## junction between In0.4375Al0.3125Ga0.25As0.4375P0.5625 and GaAs, (001) orientation, at the in-plane lattice constant of Si0.71875Ge0.28125
ML-HSE06 + SOC results
remark: this method failed a lab check
VBO (In0.4375Al0.3125Ga0.25As0.4375P0.5625 relative to GaAs): -0.35 eV

## junction between InGaAs (In content 56.25%) and AlAs, (001) orientation, at the in-plane lattice constant of In0.875Al0.125As
ML-HSE06 + SOC results
remark: this method failed a lab check
VBO (In0.5625Ga0.4375As relative to AlAs): 0.34 eV

## junction between GaSb and CdTe, (110) orientation, at the in-plane lattice constant of GaSb
ML-HSE06 + SOC results
remark: this method failed a lab check
VBO (GaSb relative to CdTe): 0.49 eV

## junction between AlGaN (Al content 18.75%) and InAlN (In content 25%), (10−10) orientation, at the in-plane lattice constant of In0.25Al0.75N
ML-HSE06 + SOC results
remark: this method failed a lab check
VBO (Al0.1875Ga0.8125N relative to In0.25Al0.75N): 0.12 eV

## junction between MgSTe (Te content 56.25%) and GaSb, (110) orientation, at the in-plane lattice constant of InP
ML-HSE06 + SOC results
remark: this method failed a lab check
VBO (MgS0.4375Te0.5625 relative to GaSb): -1.82 eV

## junction between GaSb and AlAsSb (Sb content 12.5%), (001) orientation, at the in-plane lattice constant of AlP0.0625Sb0.9375
ML-HSE06 + SOC results
remark: this method failed a lab check
VBO (GaSb relative to AlAs0.875Sb0.125): 0.69 eV

## In0.375Ga0.625As/Al0.3125Ga0.6875Sb on InP(001)
ML-HSE06 + SOC results
remark: this method failed a lab check
VBO (In0.375Ga0.625As relative to Al0.3125Ga0.6875Sb): -0.66 eV

## junction between InAlAs (In content 56.25%) and In0.125Ga0.875As0.125Sb0.875, (001) orientation, at the in-plane lattice constant of InAs
ML-HSE06 + SOC results
remark: this method failed a lab check
VBO (In0.5625Al0.4375As relative to In0.125Ga0.875As0.125Sb0.875): -0.68 eV

## junction between MgS and In0.3125Al0.6875As0.375P0.625, (001) orientation, at the in-plane lattice constant of GaAs
ML-HSE06 + SOC results
remark: this method failed a lab check
VBO (MgS relative to In0.3125Al0.6875As0.375P0.625): -2.09 eV

## junction between In0.625Al0.375As0.875P0.125 and CdSSe (Se content 56.25%), (001) orientation, at the in-plane lattice constant of InP
ML-HSE06 + SOC results
remark: this method failed a lab check
VBO (In0.625Al0.375As0.875P0.125 relative to CdS0.4375Se0.5625): 0.77 eV

## junction between InAsP (P content 68.75%) and InAlAs (In content 68.75%), (110) orientation, at the in-plane lattice constant of Ge
ML-HSE06 + SOC results
remark: this method failed a lab check
VBO (InAs0.3125P0.6875 relative to In0.6875Al0.3125As): -0.13 eV

## junction between InGaP (In content 25%) and GaAs, (001) orientation, at the in-plane lattice constant of Al0.1875Ga0.8125P
ML-HSE06 + SOC results
remark: this method failed a lab check
VBO (In0.25Ga0.75P relative to GaAs): -0.59 eV

## Si0.6875Ge0.3125/Si0.34375Ge0.65625 on Si0.75Ge0.25(001)
ML-HSE06 + SOC results
remark: this method failed a lab check
VBO (Si0.6875Ge0.3125 relative to Si0.34375Ge0.65625): -0.36 eV

## junction between CdSeTe (Te content 81.25%) and MgTe, (110) orientation, at the in-plane lattice constant of GaSb
ML-HSE06 + SOC results
remark: this method failed a lab check
VBO (CdSe0.1875Te0.8125 relative to MgTe): 0.67 eV

## junction between ZnCdSe (Zn content 18.75%) and In0.875Al0.125As0.75P0.25, (110) orientation, at the in-plane lattice constant of InP
ML-HSE06 + SOC results
remark: this method failed a lab check
VBO (Zn0.1875Cd0.8125Se relative to In0.875Al0.125As0.75P0.25): -0.70 eV

## Al0.0625Ga0.9375As0.5625Sb0.4375/GaAs0.9375Sb0.0625 on Zn0.375Cd0.625Se(001)
ML-HSE06 + SOC results
remark: this method failed a lab check
VBO (Al0.0625Ga0.9375As0.5625Sb0.4375 relative to GaAs0.9375Sb0.0625): 0.11 eV

## junction between SiSn (Sn content 6.25%) and Hg0.0625Zn0.9375S0.0625Se0.9375, (110) orientation, at the in-plane lattice constant of Ge
ML-HSE06 + SOC results
remark: this method failed a lab check
VBO (Si0.9375Sn0.0625 relative to Hg0.0625Zn0.9375S0.0625Se0.9375): 0.94 eV

## junction between Si0.625Ge0.3125Sn0.0625 and SiGe (Ge content 31.25%), (110) orientation, at the in-plane lattice constant of Si0.65625Ge0.34375
ML-HSE06 + SOC results
remark: this method failed a lab check
VBO (Si0.625Ge0.3125Sn0.0625 relative to Si0.6875Ge0.3125): 0.22 eV

## junction between Al0.75Ga0.25As0.875Sb0.125 and InGaAs (In content 12.5%), (001) orientation, at the in-plane lattice constant of InP
ML-HSE06 + SOC results
remark: this method failed a lab check
VBO (Al0.75Ga0.25As0.875Sb0.125 relative to In0.125Ga0.875As): -0.27 eV

## junction between InGaN (In content 81.25%) and In0.125Al0.75Ga0.125N, (0001) orientation, at the in-plane lattice constant of AlN
ML-HSE06 + SOC results
remark: this method failed a lab check
VBO (In0.8125Ga0.1875N relative to In0.125Al0.75Ga0.125N): 1.19 eV

## junction between ZnMgSe (Zn content 56.25%) and SiGe (Ge content 34.375%), (001) orientation, at the in-plane lattice constant of In0.3125Ga0.6875As
ML-HSE06 + SOC results
remark: this method failed a lab check
VBO (Zn0.5625Mg0.4375Se relative to Si0.65625Ge0.34375): -1.49 eV

## junction between Al0.125Ga0.875As0.875P0.125 and GaAs, (001) orientation, at the in-plane lattice constant of GaAs
ML-HSE06 + SOC results
remark: this method failed a lab check
VBO (Al0.125Ga0.875As0.875P0.125 relative to GaAs): -0.11 eV

## junction between InAs and In0.125Al0.125Ga0.75As, (110) orientation, at the in-plane lattice constant of GaAs
ML-HSE06 + SOC results
remark: this method failed a lab check
VBO (InAs relative to In0.125Al0.125Ga0.75As): 0.43 eV

## InP/In0.25Al0.75As on Ge(110)
ML-HSE06 + SOC results
remark: this method failed a lab check
VBO (InP relative to In0.25Al0.75As): 0.04 eV